crystal	space group	system	method	Em [eV]
silver scandium gallium sulfide (Ag₂ScGaS₄)	I-4, #82	Sc vacancy migration, ion charge: 1, path: the easiest	ML-r2SCAN on a learned potential's paths	0.89